# Predictions of a model fitted to DFT for possibly hypothetical materials (not simulated directly)

When a phosphorus vacancy in LaP2 (P21/c, no. 14) (at the allowed chemical potentials that minimize its formation energy) is calculated with ML-r²SCAN with HSE06 band edges (remark: further charges may be stable), the defect formation energy of the -1 charge state for E_F at the valence band edge is 1.7 eV.

We ran ML-r²SCAN with HSE06 band edges on a beryllium vacancy in BeCdSi2As4 (I-4, no. 82) (at the allowed chemical potentials that minimize its formation energy) (remark: further charges may be stable) and found that its defect formation energy of the -1 charge state for E_F at the valence band edge is 1.9 eV.

We ran ML-r²SCAN with HSE06 band edges on a substitutional boron impurity at the silicon site in Si3P4 (P-43m, no. 215) (at the allowed chemical potentials that minimize its formation energy) (remark: further charges may be stable) and found that its defect formation energy of the -1 charge state for E_F at the valence band edge is 1.9 eV.

When N on Si's site in GeSi (F-43m) (in the growth that favours it most) is calculated with ML-r²SCAN with HSE06 band edges (remark: further charges may be stable), the defect formation energy of the -1 charge state for E_F at the valence band edge is 4.5 eV.

We ran ML-r²SCAN+rVV10 with HSE06 band edges on Sr on Bi's site in Bi2Sr3 (Pnma) (in the growth that favours it most) (remark: further charges may be stable) and found that its defect formation energy of the -1 charge state for E_F at the valence band edge is 2.7 eV.

We ran ML-r²SCAN with HSE06 band edges on a substitutional lithium impurity at the strontium site in K3Sr2NpS6 (C2/m, no. 12) (at the allowed chemical potentials that minimize its formation energy) (remark: further charges may be stable) and found that its defect formation energy of the -1 charge state for E_F at the valence band edge is 2.0 eV.

When interstitial nitrogen in MoN2 (Pca21, no. 29) (at the allowed chemical potentials that minimize its formation energy) is calculated with ML-r²SCAN with HSE06 band edges (remark: further charges may be stable), the defect formation energy of the -1 charge state for E_F at the valence band edge is 7.2 eV.

When a copper vacancy in Na10Li5Cu5P8S12 (I-4, no. 82) (at the allowed chemical potentials that minimize its formation energy) is calculated with ML-r²SCAN with HSE06 band edges (remark: further charges may be stable), the defect formation energy of the -1 charge state for E_F at the valence band edge is 1.2 eV.

We ran ML-r²SCAN with HSE06 band edges on a substitutional titanium impurity at the niobium site in Rb3NbO4 (I-43m, no. 217) (at the allowed chemical potentials that minimize its formation energy) (remark: further charges may be stable) and found that its defect formation energy of the -1 charge state for E_F at the valence band edge is 2.7 eV.

When F on O's site in Ga3AlO6 (R-3) (in the growth that favours it most) is calculated with ML-r²SCAN with HSE06 band edges (remark: further charges may be stable), the defect formation energy of the -1 charge state for E_F at the valence band edge is 7.6 eV.

We ran ML-r²SCAN with HSE06 band edges on a hydrogen interstitial defect in BeCdSi2P4 (I-4, no. 82) (at the allowed chemical potentials that minimize its formation energy) (remark: further charges may be stable) and found that its defect formation energy of the -1 charge state for E_F at the valence band edge is 3.3 eV.

We ran ML-r²SCAN+rVV10 with HSE06 band edges on a substitutional fluorine impurity at the tellurium site in α-GaGeTe (at the allowed chemical potentials that minimize its formation energy) (remark: further charges may be stable) and found that its defect formation energy of the -1 charge state for E_F at the valence band edge is 1.8 eV.